{"formula": "glassy In₀.₅₈Ta₀.₄₂O₁.₉₂", "xc": "ML-r2SCAN+rVV10", "remark": "a learned potential made the glass", "E-modulus [GPa]": 102}
{"formula": "glassy Si₀.₆₄Al₀.₃₆OxNy (N/(N+O) = 0.48)", "xc": "ML-r2SCAN+rVV10", "remark": "a learned potential made the glass", "E-modulus [GPa]": 174}
{"formula": "melt-quenched amorphous B₂₆Fe₆₂P₁₂", "xc": "ML-r2SCAN", "remark": "a learned potential made the glass; the modulus is about 15% above a fully relaxed glass's", "E-modulus [GPa]": 189}
{"formula": "amorphous Cu oxynitride with 89% N", "xc": "ML-r2SCAN+rVV10", "remark": "a learned potential made the glass", "E-modulus [GPa]": 62}
{"formula": "amorphous Hf62Lu38 oxynitride with 50% N", "xc": "ML-r2SCAN+rVV10", "remark": "a learned potential made the glass", "E-modulus [GPa]": 145}
{"formula": "glassy Ta₀.₄₇Y₀.₄₅Bi₀.₀₈O₁.₉₇", "xc": "ML-r2SCAN+rVV10", "remark": "a learned potential made the glass", "E-modulus [GPa]": 101}
{"formula": "amorphous Fe90K10 oxynitride with 68% N", "xc": "ML-r2SCAN+rVV10", "remark": "a learned potential made the glass", "E-modulus [GPa]": 97}
{"formula": "glassy Si₀.₆B₀.₄OxNy (N/(N+O) = 0.4)", "xc": "ML-r2SCAN+rVV10", "remark": "a learned potential made the glass", "E-modulus [GPa]": 100}
{"formula": "glassy La₀.₇₉Ti₀.₂₁O₁.₆₀₅", "xc": "ML-r2SCAN+rVV10", "remark": "a learned potential made the glass", "E-modulus [GPa]": 84}
{"formula": "glassy Ge₀.₃₆Hf₀.₃₇Al₀.₂₇O₁.₈₆₅", "xc": "ML-r2SCAN+rVV10", "remark": "a learned potential made the glass", "E-modulus [GPa]": 115}
{"formula": "melt-quenched amorphous Fe₁₅Ni₁₄W₇₁", "xc": "ML-r2SCAN", "remark": "a learned potential made the glass; the modulus is about 15% above a fully relaxed glass's", "E-modulus [GPa]": 203}
{"formula": "glassy Cu₄₁Si₄₁Zr₁₈", "xc": "ML-r2SCAN", "remark": "a learned potential made the glass; the modulus is about 15% above a fully relaxed glass's", "E-modulus [GPa]": 128}
{"formula": "glassy Sn₀.₆₂Ba₀.₃₈O₁.₆₂", "xc": "ML-r2SCAN+rVV10", "remark": "a learned potential made the glass", "E-modulus [GPa]": 70}
{"formula": "glassy Hf₀.₆₇Sc₀.₃₃OxNy (N/(N+O) = 0.32)", "xc": "ML-r2SCAN+rVV10", "remark": "a learned potential made the glass", "E-modulus [GPa]": 155}
{"formula": "glassy Se₄₃Si₁₆Te₄₁", "xc": "ML-r2SCAN+rVV10", "remark": "a learned potential made the glass", "E-modulus [GPa]": 14.8}
{"formula": "glassy Al₀.₄Hf₀.₂₆Sc₀.₂Ta₀.₁₄O₁.₇₇", "xc": "ML-r2SCAN+rVV10", "remark": "a learned potential made the glass", "E-modulus [GPa]": 140}